{"compound": "orthorhombic B8Hf2KO2Sc2Ti", "space_group": "Pna21", "method": "ML-r²SCAN", "energy of formation [eV per atom]": -1.45}
{"compound": "monoclinic IrRhSi", "space_group": "C2", "method": "ML-r²SCAN", "energy of formation [eV per atom]": -0.63}
{"compound": "monoclinic OS", "space_group": "P21", "method": "ML-r2SCAN+rVV10", "energy of formation [eV per atom]": -0.72}
{"compound": "cubic Mn2RhSn", "space_group": "F-43m", "method": "ML-r²SCAN", "energy of formation [eV per atom]": -0.31}
{"compound": "hexagonal InNi3Se3", "space_group": "P63/m", "method": "ML-r²SCAN", "energy of formation [eV per atom]": -0.29}
{"compound": "triclinic LaPd2Se5W", "space_group": "P1", "method": "ML-r2SCAN+rVV10", "energy of formation [eV per atom]": -0.87}
{"compound": "Ta2PtSi2", "space_group": "C2/m", "method": "ML-r²SCAN", "energy of formation [eV per atom]": -0.65}
{"compound": "monoclinic Ge6Pt", "space_group": "P21/m", "method": "ML-r²SCAN", "energy of formation [eV per atom]": -0.09}